Task: estimate the ML-r²SCAN+rVV10 result for TaPH20C28Br2 [P21].
Answer: effective mass of a hole (m*h) 6.6 m0

Task: estimate the ML-r²SCAN with HSE06's shift result for amorphous Hf55Co45 oxide (remark: a learned potential made the glass; this method failed a lab check).
Answer: predicted optical gap E_opt from Tauc extrapolation 4.13 eV